Gd₂ZrO₅ (space group P2₁/c, #14) by ML-r²SCAN (remark: without LO-TO splitting) -> highest zone-center phonon frequency 731 cm-1
bilayer SSe2 by ML-r2SCAN+rVV10 (remark: this method failed a lab check) -> work of separation 0.278 J/m²
TmV₂Se₄ (space group C2/m, #12) by ML-r²SCAN (remark: without LO-TO splitting) -> highest zone-center phonon frequency 272 cm-1
BaIn₂Nb₂WO₁₂ (space group C2/c, #15) by ML-HSE06 -> estimated band gap 4.58 eV